Surrogate-model predictions

1. NbIr (101)/CsAu (110) interface: estimated r2SCAN+rVV10 (remark: this method failed a lab check: work of separation) work of separation 1.4 J/m^2
2. Tl (0001) on top of SnO2 (110) (rutile type): estimated r2SCAN+rVV10 (remark: this method failed a lab check: a work of adhesion's change between two substrates) work of separation 1.1 J/m^2
3. CaCO3 (10-11)/CdP2 (110) interface: estimated r2SCAN+rVV10 work of separation 0.8 J/m^2
4. YPt2 (111)/Dy (0001) interface: estimated r2SCAN+rVV10 work of separation 3.5 J/m^2
5. HoMg (110)/Hf3Ge (110) interface: estimated r2SCAN+rVV10 work of separation 2.7 J/m^2
6. YP (100)/In (101) interface: estimated r2SCAN+rVV10 work of separation 0.9 J/m^2
7. IrO2 (110)/KAs (001) interface: estimated r2SCAN+rVV10 (remark: this method failed a lab check: work of separation) work of separation 1.2 J/m^2
8. IrGe (001)/MgO (100) interface: estimated r2SCAN+rVV10 (remark: this method failed a lab check: work of separation) work of separation 0.9 J/m^2
9. Ta2Se3 (10-1)/CaO (100) interface: estimated r2SCAN+rVV10 (remark: this method failed a lab check: work of separation) work of separation 0.5 J/m^2
10. NiSb2 (101)/RuO2 (100) interface: estimated r2SCAN+rVV10 work of separation 1.3 J/m^2
11. HoTe (100)/Mo (110) interface: estimated r2SCAN+rVV10 work of separation 2.3 J/m^2
12. Fm-3m HfO2(110) on Fm-3m K2S(110): estimated r2SCAN+rVV10 work of separation 1.4 J/m^2
13. YSF (0001)/BiPO4 (0001) interface: estimated r2SCAN+rVV10 work of separation 1.2 J/m^2
14. Fd-3m LiZn(100) on Cmcm ZrSi2(010): estimated r2SCAN+rVV10 work of separation 2.3 J/m^2
15. TmTl (111)/ZrB2 (10-11) interface: estimated r2SCAN+rVV10 work of separation 2.5 J/m^2
16. LuMg (111)/Cs2P3 (001) interface: estimated r2SCAN+rVV10 (remark: this method failed a lab check: work of separation) work of separation 0.3 J/m^2
17. HoHg (111)/K2S (111) interface: estimated r2SCAN+rVV10 (remark: this method failed a lab check: work of separation) work of separation 1 J/m^2
18. Pm-3m FeRh(110) on I4/mcm W5Si3(110): estimated r2SCAN+rVV10 work of separation 4.3 J/m^2
19. La (111) on top of HfGeO4 (112) (scheelite type): estimated r2SCAN+rVV10 (remark: this method failed a lab check: a work of adhesion's change between two substrates) work of separation 2.8 J/m^2
20. NbBO4 (110)/LiBr (100) interface: estimated r2SCAN+rVV10 work of separation 0.4 J/m^2
21. Zr2Se (110)/Pb3O4 (100) interface: estimated r2SCAN+rVV10 (remark: this method failed a lab check: work of separation) work of separation 4.3 J/m^2
22. Ag2F (01-11)/Ba2BiSbO6 (01-12) interface: estimated r2SCAN+rVV10 (remark: this method failed a lab check: work of separation) work of separation 1 J/m^2
23. Al (111) on top of Na2O (111) (antifluorite type): estimated r2SCAN+rVV10 (remark: this method failed a lab check: a work of adhesion's change between two substrates) work of separation 0.4 J/m^2
24. R-3m Pt3Te4(0001) on P42/nmc Nb4O5(201): estimated r2SCAN+rVV10 work of separation 1.1 J/m^2